| compound | symmetry | case | method | remark | result |
|---|---|---|---|---|---|
| KTaO₃/Y₀.₅La₀.₅ScO₃ heterostructure, strained to Y₀.₅Bi₀.₅Al₀.₂₅Sc₀.₇₅O₃ (001) | - | - | an ML model of a dielectric-dependent hybrid + spin-orbit coupling | this method failed a lab check | valence-band offset (KTaO₃ minus La₀.₅Y₀.₅ScO₃) -0.1 eV |
| BaZn3Ge2O7 | Pbcn | Ba on Zn's site, in the growth that favours it most | ML-r²SCAN with HSE06 band edges | further charges may be stable | energy of defect formation with the Fermi level at the gap centre 2.0 eV |
| TiTeSe | P3m1 | - | ML-r²SCAN+D4 | - | modulus of rigidity 19 GPa |
| Zr₂SiSN₄O₁₄ | No. 113 | - | ML-r²SCAN+rVV10 | - | incompressibility 59 GPa |
| HfSn2S6 | C2/c | Nb on Hf's site | ML-DD-RSH-CAM | further charges may be stable | acceptor ionization energy (0/-1) 2.0 eV |
| amorphous As19Sb15Ge14Se52 | - | - | ML-r²SCAN+rVV10 | a learned potential made the glass | mass density ρ_m 4.7 g/cm^3 |
| orthorhombic perovskite CrYbO₃ | - | (101)-oriented surface, from the bulk band edges | ML-DFT (r2SCAN) | - | ionization potential 4.6 eV |
| C11H15N3O5 | P-1 | - | ML-hybrid DFT (HSE06) | - | high-frequency dielectric constant 2.7 |